{"formula": "AgCuInGaS₄", "sg": "I-4", "case": "S vacancy, in the growth that favours it most", "xc": "ML-r²SCAN+rVV10 with HSE06 band edges", "remark": "further charges may be stable", "formation energy (EF = Eg/2) [eV]": 1.50}
{"formula": "CaMoO₄(001) [I4₁/a] on top of PbS(100) [Fm-3m]", "xc": "ML-r²SCAN+rVV10 with HSE06 band edges", "ΔEv (CaMoO₄ relative to PbS) [eV]": -3.87}
{"formula": "SrCoSeF", "sg": "P4/nmm", "case": "F vacancy, in the growth that favours it most", "xc": "ML-r²SCAN with HSE06 band edges", "remark": "further charges may be stable", "formation energy (EF = Eg/2) [eV]": 1.30}
{"formula": "Nb₂SiAs₂O₁₀(001) surface", "sg": "P-1", "case": "from the bulk band edges", "xc": "ML-HSE06", "ionization energy [eV]": 7.77}
{"formula": "Cs₂O(10-14) [R-3m] grown on Bi₂O₂Se(112) [I4/mmm]", "xc": "ML-r²SCAN+rVV10", "remark": "this method failed a lab check", "work of separation per unit area [J m⁻²]": 0.96}
{"formula": "Ni with Sr in solid solution (450 K)", "xc": "ML-r2SCAN", "grain-boundary segregation free energy ΔG_seg [eV]": -2.21}
{"formula": "ordered CaBeSiAs₁.₅P₂.₅", "sg": "P2₁", "xc": "ML-GW (G0W0 from r²SCAN)", "predicted energy band gap [eV]": 1.56}
{"formula": "InGaAs₂(100) [P-4m2] [zincblende (110)] on top of SiSe₂(100) [Ibam]", "xc": "ML-r²SCAN+rVV10 with HSE06 band edges", "ΔEv (InGaAs₂ relative to SiSe₂) [eV]": 1.56}
{"formula": "Nb₅Ir₆Cu", "sg": "Immm", "xc": "ML-r2SCAN", "plasma energy [eV]": 3.93}
{"formula": "Zn₀.₇La₀.₃O₀.₈₄N₀.₂₁/GaN gate stack", "xc": "ML-r²SCAN with hybrid band edges", "remark": "a learned potential made the glass; this method failed a lab check", "ΔEc (Zn₀.₇La₀.₃O₀.₈₄N₀.₂₁ relative to GaN) [eV]": 0.03}
{"formula": "phosphorus tantalum lutetium oxide glass (Ta/(P+Ta+Lu) = 0.27, Lu/(P+Ta+Lu) = 0.16)", "xc": "ML-r2SCAN", "remark": "a learned potential made the glass", "static dielectric constant": 8.3}
{"formula": "Hf₂Pd on GaN(10-10)", "xc": "ML-r²SCAN with HSE06 band edges", "remark": "this method failed a lab check", "n-type Schottky barrier height [eV]": 0.63}
{"formula": "ScZrIr(11-21) surface", "sg": "P-62m", "xc": "ML-r2SCAN", "work function Φ [eV]": 3.71}
{"formula": "Na3Li3Sb2F12", "sg": "Ia-3d", "xc": "ML-HSE06", "predicted energy band gap [eV]": 5.38}
{"formula": "two-layer YI₃", "xc": "ML-r²SCAN+rVV10", "remark": "this method failed a lab check", "separation energy per unit area [J m⁻²]": 0.171}
{"formula": "Tc(10-11) [P6₃/mmc]/AlAs(110) [F-43m] Schottky contact", "xc": "ML-r²SCAN+rVV10 with HSE06 band edges", "remark": "this method failed a lab check", "n-type Schottky barrier height [eV]": 0.63}
{"formula": "Sc2Hf5Mn3C10", "sg": "P21/m", "case": "(201) surface", "xc": "ML-r2SCAN", "work function Φ [eV]": 3.76}
{"formula": "Cs₂Ba₉Ge₇(110) surface", "sg": "I4/mcm", "xc": "ML-r2SCAN", "work function Φ [eV]": 1.94}
{"formula": "SnPuO₄", "sg": "R-3m", "xc": "ML-HSE06", "predicted energy band gap [eV]": 2.82}
{"formula": "BSiON glass (21.1 at.% B, 21.1 at.% Si, 25.4 at.% O and 32.3 at.% N)", "xc": "ML-r²SCAN+rVV10", "remark": "a learned potential made the glass", "E-modulus [GPa]": 119}
{"formula": "MgFeIr", "sg": "Imma", "case": "neutral Fe vacancy, Fe-rich", "xc": "ML-r2SCAN", "E_f [eV]": 1.60}
{"formula": "Y₃Tm₂SiTeS₄(10-14) surface", "sg": "R-3m", "xc": "an ML model of the study of adsorption in HSE06 (starting from r²SCAN+rVV10's structures)", "adsorption energy E_ads of S at the HSE06 level [eV]": -1.51}
{"formula": "SrZr₀.₅Sn₀.₅O₃/LaAl₀.₂₅Sc₀.₇₅O₃ heterostructure, coherently strained to (001)-oriented BaTiO₃", "xc": "an ML model of a dielectric-dependent hybrid + SOC", "remark": "this method failed a lab check", "ΔEc (LaAl₀.₂₅Sc₀.₇₅O₃ relative to SrZr₀.₅Sn₀.₅O₃) [eV]": 0.13}
{"formula": "Y₂W₂Sn₃", "sg": "Cmcm", "xc": "ML-r2SCAN", "plasma energy [eV]": 2.25}
{"formula": "CsNa₄TlCl₆(010) surface", "sg": "Ccce", "case": "from the bulk band edges", "xc": "ML-r2SCAN", "ionization energy [eV]": 5.66}
{"formula": "aluminum tantalum silicon oxide glass (Ta/(Al+Ta+Si) = 0.25, Si/(Al+Ta+Si) = 0.14)", "xc": "ML-r2SCAN", "remark": "a learned potential made the glass", "formation energy [eV atom⁻¹]": -3.04}
{"formula": "Ba4ZnIn3", "sg": "P4/mmm", "xc": "ML-r2SCAN", "predicted energy band gap [eV]": 0.00}
{"formula": "Y₃CeN₂", "sg": "Ibam", "case": "neutral Y vacancy, Y-rich", "xc": "ML-r²SCAN+rVV10", "E_f [eV]": 2.56}
{"formula": "Zr3N on amorphous SiO2", "xc": "ML-r2SCAN", "remark": "a learned potential made the glass; this method failed a lab check", "effective work function [eV]": 3.61}
{"formula": "Ti (titanium)", "sg": "P6₃/mmc", "case": "isolated Ru impurity", "xc": "ML-r2SCAN", "E_sol relative to the pure solute element [eV]": -0.23}
{"formula": "germanium aluminum tantalum oxide glass (Al/(Ge+Al+Ta) = 0.29, Ta/(Ge+Al+Ta) = 0.05)", "xc": "ML-r2SCAN", "remark": "a learned potential made the glass", "formation energy [eV atom⁻¹]": -2.42}
{"formula": "PbZn(BO3)2", "sg": "P2/c", "case": "temperature: 300", "xc": "ML-r²SCAN+rVV10", "average LTC at 300 K excluding isotope scattering, from r2SCAN Boltzmann transport calculations [W/mK]": 5.0}